Predictions of a model fitted to DFT for materials that may not exist:

(110)-oriented Ge2Ni2Zr surface in I4/mmm by an ML model of the study of adsorption in HSE06+D4 (starting from r²SCAN's structures) -> adsorption energy E_ads of CH3 calculated using HSE06 with the D4 dispersion correction 0.4 eV
(001)-oriented Rh6SbTa surface in I4/mmm by ML-r2SCAN meta-GGA -> WF 4.5 eV
Ge2N2Ni4TcTi2 in C2/m by ML-r2SCAN meta-GGA -> bulk modulus B 209 GPa
(10-1)-oriented Ca3Hf9Se20Ta2Te surface in C2/m by ML-r²SCAN+rVV10 -> WF 4.0 eV
Ag2AuIn3Ti3 in P3m1 by ML-r2SCAN meta-GGA -> bulk modulus B 103 GPa
Fm-3m CaSe(100) on I41/a BaMoO4(001) by ML-r²SCAN+rVV10 (remark: this method failed a lab check) -> ideal work of separation 0.7 J/m^2
non-crystalline GeSiHfTiOx (Ge:Si:Hf:Ti = 34:25:23:18) by ML-r2SCAN meta-GGA (remark: a learned potential made the glass) -> εs 9
Cr4GaB4 in Pmmn, neutral B vacancy, B-rich by ML-r2SCAN meta-GGA -> energy of formation 1.6 eV
AlCoO4Zn in Cmcm, substitutional N impurity at the O site, in the growth that favours it most by ML-r²SCAN with HSE06 band edges (remark: further charges may be stable) -> formation energy for EF in the middle of the band gap 3.2 eV
NbSe2(0001)/Ag2SiO3(001) by ML-r²SCAN+rVV10 with HSE06 band edges (remark: this method failed a lab check) -> barrier height ΦBn 1.2 eV
a-Si-Ta-O (cation ratio Si:Ta = 69:31) by ML-r²SCAN with HSE06's shift (remark: a learned potential made the glass; this method failed a lab check) -> predicted optical band gap (Tauc) 5.3 eV
ZrSi2(001)/Bi2Se3O10(110), fit 2 by ML-r²SCAN+rVV10 with HSE06 band edges (remark: this method failed a lab check) -> barrier height ΦBn 1.3 eV
Pt2HfO6 in P-31m by ML-r²SCAN, quasi-harmonic to first order -> αV/3 at 300 K (r2SCAN) 4 ppm/K
CuAl2 contact to Cd2SeTe(001) by ML-r²SCAN with HSE06 band edges (remark: this method failed a lab check) -> barrier height ΦBn -0.1 eV
Na3NbS7Tb2 in P-3 by ML-r2SCAN meta-GGA -> electronic contribution to the dielectric constant from r2SCAN 6.4
Sr3SiO(010) deposited on TiC(100), fit 2 by ML-r²SCAN+rVV10 (remark: this method failed a lab check) -> ideal work of separation 1.3 J/m^2
LaSi2 on diamond(001) by ML-r2SCAN meta-GGA -> interfacial energy per unit area (γ_int) 3.6 J/m^2
Al2Ca2S5 in P3_112 by ML-HSE06 hybrid DFT -> high-frequency dielectric constant 4.4
BaP4O11 in P21/c by ML-r2SCAN meta-GGA -> CBM effective mass 0.6 m_e
single-layer antimonene/IrO2(110) interface by ML-r²SCAN+rVV10 -> Wad (unrelaxed) 2.4 J/m^2
a-Zr-Al-Hf-Ti-O (cation ratio Zr:Al:Hf:Ti = 75:13:8:4) by ML-r²SCAN+rVV10 (remark: a learned potential made the glass) -> density ρ 5.6 g cm⁻³
BaClNO3 in Pnma by ML-r2SCAN meta-GGA (remark: without LO-TO splitting) -> highest optical phonon frequency at Γ 1488 1/cm
FeIn8Mg3Mn3O22V3 in P-1 by ML-r²SCAN+U -> mh* 12 m_e
(11-20)-oriented Ba4Ca7O12Rh surface in P3m1 by ML-r2SCAN meta-GGA -> specific surface energy 0.8 J/m^2
a-Al26.2Zn19.7O44.4N9.7 by ML-r²SCAN with HSE06's shift (remark: a learned potential made the glass; this method failed a lab check) -> predicted optical band gap (Tauc) 3.4 eV
NaAgIn2S4 in C2/m by ML-r2SCAN meta-GGA -> E_form -0.8 eV atom⁻¹
a-Sn28.1Ti5.8O62.8N3.3 by ML-r²SCAN+rVV10 (remark: a learned potential made the glass) -> Young's modulus 128 GPa
Mg2Sb2Sr in P-3m1, missing Sr atom by ML-HSE06 hybrid DFT (remark: further charges may be stable) -> trap level Et − Ev (0/−1) 0.0 eV
CsF6RbTi in Pbcm by ML-r2SCAN meta-GGA -> static dielectric constant κ 7
Ga5P3Se3 in Cc by ML-r²SCAN+rVV10 -> E_form -0.6 eV atom⁻¹
Sr4Al2Te3 in I41/amd by ML-HSE06 hybrid DFT -> predicted bandgap 0.0 eV
Ba24Cr7O48W in Cm by ML-r2SCAN meta-GGA -> CBM effective mass 25 m_e